Estimated by a model fitted to DFT

At the surrogate HSE06 hybrid DFT level, a pair made of the Fe interstitial and a N vacancy (Feᵢ–V_N) in sinoite (Si₂N₂O) shows a binding energy (energy cost of separating the pair) for (V_N-Feᵢ)[0] formed from V_N[0] + Feᵢ[0] of 2.79 eV.
According to ML-predicted HSE06 hybrid DFT, Si on C's site next to interstitial N in C [Fd-3m] has a binding energy (energy cost of separating the pair) for (Si_C-Nᵢ)[-] formed from Si_C[0] + Nᵢ[-] of 0.51 eV.
At the ML-HSE06 hybrid DFT level, a pair made of a Ta-for-Hf substitution and a Nb-for-Hf substitution (Ta_Hf–Nb_Hf) in monoclinic HfO₂ [P2₁/c] shows a binding energy (energy cost of separating the pair) for (Nb_Hf-Ta_Hf)[2+] formed from Nb_Hf[+] + Ta_Hf[+] of -0.15 eV.
At the surrogate HSE06 hybrid DFT level, a pair made of a Zr vacancy and a Li-for-Zr substitution (V_Zr–Li_Zr) in m-ZrO₂ shows a binding energy (energy cost of separating the pair) for (Li_Zr-V_Zr)[-] formed from Li_Zr[-] + V_Zr[0] of 1.31 eV.
According to ML-estimated HSE06 hybrid DFT, a pair made of the Cl interstitial and a W vacancy (Clᵢ–V_W) in tungstenite (WS₂) [P6₃/mmc] has a binding energy (energy cost of separating the pair) for (V_W-Clᵢ)[0] formed from V_W[-] + Clᵢ[+] of 2.14 eV.
At the estimated HSE06 hybrid DFT level, Mg on W's site next to Ta on W's site in 2H-WSe2 [P63/mmc] shows a binding energy (energy cost of separating the pair) for p-type limit, EF = Ev of 0.53 eV.
According to estimated HSE06 hybrid DFT, a pair made of a Li-for-Sn substitution and an I-for-O substitution (Li_Sn–I_O) in rutile SnO₂ has a binding energy (energy cost of separating the pair) for (I_O-Li_Sn)[3+] formed from I_O[2+] + Li_Sn[+] of 4.56 eV.
According to ML-predicted HSE06 hybrid DFT, As on N's site next to Sn on Al's site in wurtzite AlN [P63mc] has a binding energy (energy cost of separating the pair) for n-type limit, EF = Ec of 0.69 eV.
At the surrogate HSE06 hybrid DFT level, Al on In's site next to As on O's site in InGaZnO4 [P2/m] (an ordered alloy) shows a binding energy (energy cost of separating the pair) for neutral defects of 0.43 eV.
According to ML-estimated HSE06 hybrid DFT, a pair made of a Sr-for-Ga substitution and antisite In on the As sublattice (Sr_Ga–In_As) in CuAu-I ordered In₀.₅Ga₀.₅As (ordered alloy structure) has a binding energy (energy cost of separating the pair) for neutral defects of 0.74 eV.
According to ML-HSE06 hybrid DFT, a pair made of the Na interstitial and the H interstitial (Naᵢ–Hᵢ) in molybdenite (MoS₂) [P6₃/mmc] has a binding energy (energy cost of separating the pair) for neutral defects of 1.08 eV.
According to ML-HSE06 hybrid DFT, a pair made of a Nb-for-Ga substitution and a B-for-Ga substitution (Nb_Ga–B_Ga) in cubic GaAs has a binding energy (energy cost of separating the pair) for (B_Ga-Nb_Ga)[0] formed from B_Ga[0] + Nb_Ga[0] of 0.07 eV.
According to ML-HSE06 hybrid DFT, Li on Ga's site next to Te on N's site in wurtzite GaN [P63mc] has a binding energy (energy cost of separating the pair) for EF = Ev + Eg/2 of 2.09 eV.
According to ML-HSE06 hybrid DFT, a pair made of an O vacancy and an I-for-O substitution (V_O–I_O) in B4 ZnO has a binding energy (energy cost of separating the pair) for (I_O-V_O)[+] formed from I_O[+] + V_O[0] of 0.55 eV.
At the estimated HSE06 hybrid DFT level, a pair made of the Ni interstitial and a Ge self-interstitial (Niᵢ–Geᵢ) in Ge-I shows a binding energy (energy cost of separating the pair) for (Geᵢ-Niᵢ)[0] formed from Geᵢ[0] + Niᵢ[0] of 0.55 eV.
According to ML-estimated HSE06 hybrid DFT, a pair made of a Si-for-O substitution and an In-for-La substitution (Si_O–In_La) in A-type La₂O₃ has a binding energy (energy cost of separating the pair) for (In_La-Si_O)[2+] formed from In_La[0] + Si_O[2+] of 1.5 eV.